ML estimates for possibly hypothetical materials (not first-principles results)

ZnNa2Si (Cmcm, no. 63) by ML-r²SCAN => volume 22.7 Å³/atom
HgC10O2H8Cl2 (Cmmm, no. 65) by ML-r²SCAN+rVV10 => gap slope with pressure -147 meV/GPa